# Neural-network predictions for known or invented materials

With ML-r2SCAN and r2SCAN+rVV10, we obtain for AlHg2AgS4 (No. 121) an electronic permittivity of 6.97.

With ML-RPBE, we obtain for GaPdSi(0001) surface (No. 166) an adsorption energy of O by RPBE of 0.29 eV.

With ML-DFT-r2SCAN, we obtain for In4Gd4KTe2As7(01-1) surface (No. 1) a surface energy of 0.52 J/m2.

With ML-HSE06+SOC, we obtain for ZnTe/Al0.9375Ga0.0625Sb on InAs(001) (remark: this method failed a lab check) a hole barrier from the first layer into the second of -0.42 eV.